CuScSiTe₃ (Pc), neutral tellurium vacancy defect, Te-rich by ML-r2SCAN -> E_form 2.24 eV
Na₃Ca₄N₉F₈ (C2/m), neutral sodium vacancy defect, Na-rich by ML-r2SCAN -> E_form 3.86 eV
InAu₆Ir₇O₂₁ (R-3), neutral oxygen vacancy defect, O-rich by ML-r2SCAN -> E_form 2.10 eV
AlRhSr₂O₆ (P4/mmm), neutral aluminum vacancy defect, Al-rich by ML-r2SCAN -> E_form 10.39 eV